Output of a DFT surrogate for known or invented materials

ML-r2SCAN+rVV10 with HSE06 band edges run on Ag2Al2Te3S (C2), Cr on Al's site (remark: further charges may be stable) finished: transition level ε(0/−) measured from the VBM = 1.1 eV
ML-r2SCAN with HSE06 band edges run on Zn8Se7S (F-43m), Li on Zn's site (remark: further charges may be stable) finished: transition level ε(0/−) measured from the VBM = 0.1 eV
ML-HSE06 hybrid DFT run on SnZn2GeAs4 (I-4), Li(Zn) (remark: further charges may be stable) finished: transition level ε(0/−) measured from the VBM = 0.0 eV
ML-r2SCAN with HSE06 band edges run on La2TeO6 (lanthanum orthotellurate) (Pmn2_1), V(La) (remark: further charges may be stable) finished: transition level ε(0/−) measured from the VBM = 1.6 eV
ML-r2SCAN+rVV10 with HSE06 band edges run on CdCu2GeTe3S (Cm), V(Cu) (remark: further charges may be stable) finished: transition level ε(0/−) measured from the VBM = 0.0 eV
ML-HSE06 hybrid DFT run on Na3BP2 (P2_1/c), Ni(Na) (remark: further charges may be stable) finished: transition level ε(0/−) measured from the VBM = 2.0 eV
ML-DD-RSH-CAM run on BiBaO2Br (Cmcm), V(O) (remark: further charges may be stable) finished: transition level ε(0/−) measured from the VBM = 4.5 eV
ML-r2SCAN with HSE06 band edges run on Mg2CaS3 (P-3m1), Li(Mg) (remark: further charges may be stable) finished: transition level ε(0/−) measured from the VBM = 0.4 eV